Estimated by a model fitted to DFT

{"compound": "Sr₂Nb₅O₉ (001) on top of LaAsTe (101)", "method": "ML-r²SCAN+rVV10", "remark": "this method failed a lab check: work of separation", "work of separation [J/m²]": 1.17}
{"compound": "Cu₃Al (100) on top of ZnTiO₃ (0001)", "method": "ML-r²SCAN+rVV10", "remark": "this method failed a lab check: work of separation", "work of separation [J/m²]": 1.26}
{"compound": "CoSi₂ (110) on top of Sn (100)", "method": "ML-r²SCAN+rVV10", "work of separation [J/m²]": 1.75}
{"compound": "CrB₄ (001) on top of cubic ZnS (110)", "method": "ML-r²SCAN+rVV10", "remark": "this method failed a lab check: work of separation", "work of separation [J/m²]": 1.42}
{"compound": "LaTe (100) on top of SrPd₅ (101̄0)", "method": "ML-r²SCAN+rVV10", "work of separation [J/m²]": 2.72}
{"compound": "Au (100) on top of RuAl (111)", "method": "ML-r²SCAN+rVV10", "work of separation [J/m²]": 3.34}
{"compound": "Si (100) on top of SrO₂ (001)", "method": "ML-r²SCAN+rVV10", "work of separation [J/m²]": 2.86}
{"compound": "Im-3m Ta(110) on I4/mmm Dy2O2Te(101)", "method": "ML-r²SCAN+rVV10", "remark": "this method failed a lab check: work of separation", "work of separation [J/m²]": 1.95}